Estimated by a model fitted to DFT

1. fluorite CaF2, Be_Ca + V_Ca complex carrying total charge -2: surrogate r2SCAN long-range migration barrier 1.38 eV
2. wurtzite AlN (P63mc), Sn at a site normally held by Al directly beside Sc occupying one Al site: ML-predicted HSE06 pair binding energy at total charge +1 -0.02 eV